Q: What does ML-r2SCAN and r2SCAN+rVV10 give for LaYMgTe4 (R-3m)?
A: The static dielectric constant is 12.9.

Q: What does ML-r2SCAN and r2SCAN+rVV10 give for CdIn4P4S (R3m)?
A: The static dielectric constant is 11.8.